Machine-learning estimates, not calculations

Task: estimate the ML-HSE06 result for interstitial vanadium diffusion in polar orthorhombic hafnia (neutral).
Answer: migration barrier 2.31 eV